At the ML-r²SCAN level, ordered Rb₀.₅Na₀.₅NO₂ in F222 (remark: without LO-TO splitting) shows a highest-frequency Γ mode without LO–TO splitting of 1363 cm⁻¹.
According to an ML model of the study of adsorption in HSE06 (starting from r2SCAN's structures), the (111) facet of RuIr₇ in Fm3̄m has a nitrogen adsorption energy calculated with the HSE06 hybrid functional of -0.33 eV.
According to ML-r2SCAN+rVV10 with HSE06 band edges, Fm-3m TiN(100) on P63/mmc LiNbO2(0001) (remark: this method failed a lab check) has an n-SBH of 2.00 eV.
At the ML-r2SCAN+rVV10 level, a dilute Cr solute in Sb in R-3m shows a solution enthalpy referenced to the pure solute element of 1.01 eV.
According to ML-r²SCAN, the (510) facet of Ta₁₄RuN₁₄O₅ in C2/m has a γ_surf of 1.48 J/m^2.
At the ML-r²SCAN level, HfNb deposited on a-ZrO₂, with 7 O/nm² at the interface (remark: a learned potential made the glass; this method failed a lab check) shows a WF_eff of 3.63 eV.
At the ML-r2SCAN with HSE06's shift level, amorphous As30In18Te52 (remark: a learned potential made the glass; this method failed a lab check) shows a predicted Tauc gap of 0.78 eV.
At the ML-r²SCAN level, Ru₃Pd₅ in P4/mmm shows an elastic shear modulus of 95 GPa.
According to ML-HSE06, the (100) facet of calcium chloride fluoride (CaClF) in P4/nmm (from the bulk band edges) has an IP of 7.72 eV.
At the ML-r²SCAN level, a-Si₀.₆₂La₀.₂₅Ta₀.₁₃O₁.₅₈N₀.₂₄ (remark: a learned potential made the glass) shows an E_form of -2.86 eV per atom.
At the ML-r²SCAN level, a-Mg₀.₅₁Si₀.₄₉O₁.₀₈N₀.₂₇ (remark: a learned potential made the glass) shows an E_form of -2.52 eV per atom.
At the ML-r2SCAN with HSE06 band edges level, a Cu vacancy defect in CuAl₃As₂Ga₂ in P4̄m2 (under the most favorable growth conditions for the defect) (remark: further charges may be stable) shows a formation energy ΔEf with the Fermi level at the center of the bandgap of 0.12 eV.
At the ML-r2SCAN+rVV10 level, SbB3Se6 in P-1 shows a hole mass of 1.25 mₑ.
According to ML-r2SCAN+rVV10 with HSE06 band edges, a Co(0001) coating on HfO₂(001) (baddeleyite type) has an n-SBH of 1.80 eV.
At the ML-r2SCAN with HSE06 band edges level, Ag on Ge's site in GeSi in F-43m (in the growth that favours it most) (remark: further charges may be stable) shows a formation energy ΔEf with the Fermi level at the center of the bandgap of 2.39 eV.
At the ML-HSE06 level, LiIn(SeO4)2 in C2/m shows a predicted energy band gap of 4.50 eV.
At the ML model of a dielectric-dependent hybrid + spin-orbit coupling level, the KSb₀.₅Nb₀.₅O₃/Ag₀.₅K₀.₅NbO₃ heterojunction, (001) orientation, at the in-plane lattice constant of SrTiO₃ (remark: this method failed a lab check) shows a conduction band step from KNb₀.₅Sb₀.₅O₃ to K₀.₅Ag₀.₅NbO₃ of -1.41 eV.
At the ML-r2SCAN+rVV10 level, Mn₃V₃Te₁₄Au₃ in Cmc2₁ shows an unscreened plasma frequency of 1.38 eV.
According to ML-r²SCAN, Ca₄B₃IrO₁₆ in P3̄m1 has an electron effective mass m* of 8.3 mₑ.
According to ML-HSE06, MgHf2N3 in Pnma has a predicted energy band gap of 0.00 eV.
At the ML-r2SCAN with hybrid band edges level, a-Tm₀.₆Si₀.₄O₁.₇/4H-SiC (remark: a learned potential made the glass; this method failed a lab check; 4f levels left out) shows an electron tunneling barrier of 1.33 eV.
At the ML-r2SCAN+rVV10 with HSE06 band edges level, Pnma YCuS2(100) on Fm-3m MgO(100) shows a valence band step from MgO to YCuS₂ of 1.09 eV.
According to ML-r2SCAN+rVV10 with HSE06 band edges, monolayer WSSe (Se side down)/Rh(111) (remark: this method failed a lab check) has an n-SBH of 1.14 eV.
According to ML-r²SCAN, an amorphous SiO₂/HfO₂ gate stack with 50% In–50% Gd oxide dipole layer (remark: a learned potential made the glass; this method failed a lab check; the HfO2 is largely crystalline) has a threshold voltage shift of -0.289 V.